Source of all values: a machine-learned model estimating the named method's output, not calculations or measurements. Some random noise has been added.

With exchange and correlation described by estimated DFT (r2SCAN), the relaxed separation work (lower of the values for leaving the impurity on the film or on the substrate) for the Ce (001)/TaSi$_2$ (10$\bar{1}$1) interface with aluminum at a coverage of 1.30 ML (remark: not checked against measurements) is about 2.5 J/m².
As for interstitial aluminum sitting between the Ni$_3$Si (Cu3Au type) film and the SiGe (001) surface (remark: an idealized interface), the interfacial segregation energy with estimated DFT (r2SCAN) comes out at -2.87 eV.
When chlorine on a lattice site adjacent to platinum at an interstitial site in diamond cubic silicon (Fd-3m, no. 227) is treated with estimated hybrid DFT (HSE06), the binding energy (positive if they attract) (between neutral defects) is 2.1 eV.
The estimated hybrid DFT (HSE06) prediction for the E_bind for neutral defects (positive if bound) of interstitial O next to interstitial Ta in alpha-quartz GeO2 (P3121) is 3.97 eV.
In the case of interstitial Al next to interstitial vanadium in theta-Al2O3 (C2/m), the complex binding energy (energy cost of separating the pair) for neutral pair from neutral constituents from estimated hybrid DFT (HSE06) is about -0.2 eV.
The predicted binding energy E$_b$ (isolated defects minus complex) for neutral defects for H on O's site next to interstitial Pd in α-Al2O3 (R-3c), using estimated hybrid DFT (HSE06), is 5.6 eV.
In estimated r2SCAN+rVV10, the separation energy per unit area (after relaxation, impurity kept on the side that minimizes the energy) associated with Ag (111)/ZrN (001) with 7.6 carbon atoms per square nanometre between film and substrate (remark: this method has passed no lab check, and failed one on pairs that react) is about 1.69 J/m².
For the Au/Ge (111) heterointerface hosting the N_i defect (remark: an idealized interface), the estimated DFT (r2SCAN) interface segregation energy (referenced to the dopant inside the semiconductor, negative if the best interface site attracts it) is -0.51 eV.
In the estimated hybrid DFT (HSE06) description of a complex of the Se_S substitutional defect and a single fluorine adatom at nearest-neighbour separation in single-layer WS$_2$, the defect binding energy (pair and separate parts all uncharged, positive means bound) is 0.90 eV.
As for beryllium at a site normally held by Si located at the SiGe (001)/Os boundary (remark: an idealized interface), the minimum segregation energy (interface minus semiconductor interior, at the most favourable site) with estimated DFT (r2SCAN) comes out at about -1.15 eV.
Estimated DFT (r2SCAN) | phosphorus on the Ge sublattice located at the Ge (001)/TiSi$_2$ boundary (remark: an idealized interface) | interface segregation energy (lowest-energy interface site minus semiconductor bulk site) | about -1.72 eV
Our estimated DFT (r2SCAN) estimate of the segregation energy for one boron atom in an interstitial position at an interface site in the Co/Si (001) stack (remark: an idealized interface) is -4.1 eV.
This section concerns the sulfur interstitial located at the Si (001)/Ni$_2$Ga$_3$ boundary (remark: an idealized interface), whose interfacial segregation energy in estimated DFT (r2SCAN) is -1.7 eV.
The estimated hybrid DFT (HSE06) functional places the complex binding energy (neutral defects, positive = bound) for the Cl-Ti pair (Cl_{i}–Ti_{Cd}) in zinc-blende CdTe (F-43m, cubic) at 2.1 eV.
Checked the estimated hybrid DFT (HSE06) binding energy (positive if they attract) (between neutral defects) for the As_{P}–Cl_{i} complex in zinc-blende gallium phosphide and got -0.22 eV.
